compound & space group & functional & unscreened intraband plasma energy [eV] \\
\hline
YAg8Ge4 & I4/mmm & ML-DFT (r2SCAN) & 4.71 \\
Al4Y & Imma & ML-DFT (r2SCAN) & 4.27 \\